Estimates for ideal, clean interfaces

ML-estimated r2SCAN+rVV10 gives the cubic TiIr3(110)/cubic LiBr(110) interface (remark: this method failed a lab check: work of separation) an ideal work of separation (W_sep) of 1.09 J/m^2. ML-estimated r2SCAN+rVV10 predicts that the rock-salt NdS(100)/monoclinic Bi2In4S9(001) interface (remark: this method failed a lab check: work of separation) has an ideal work of separation (W_sep) of 1.25 J/m^2. ML-estimated r2SCAN+rVV10 gives Fm-3m ThN(100) on 4H SiC(11-20) (remark: this method failed a lab check: work of separation) an ideal work of separation (W_sep) of 2.66 J/m^2. ML-estimated r2SCAN+rVV10 predicts that the orthorhombic Zn2SnO4(011) [spinel (111)]/hexagonal Sc2O2S(0001) interface has an ideal work of separation (W_sep) of 2.01 J/m^2. ML-estimated r2SCAN+rVV10 predicts that the rhombohedral SrNiF6(10-10)/zircon-type YVO4(100) interface has an ideal work of separation (W_sep) of 0.68 J/m^2. ML-estimated r2SCAN+rVV10 predicts that P4/mmm CoPt(101) on P42/mnm RuO2(110) has an ideal work of separation (W_sep) of 1.65 J/m^2. ML-estimated r2SCAN+rVV10 gives the hexagonal YB2(10-11)/hexagonal MoS2(0001) interface (remark: this method failed a lab check: work of separation) an ideal work of separation (W_sep) of 0.93 J/m^2. ML-estimated r2SCAN+rVV10 predicts that the cubic YB12(110)/rhombohedral BiAlO3(11-20) interface (remark: this method failed a lab check: work of separation) has an ideal work of separation (W_sep) of 2.77 J/m^2.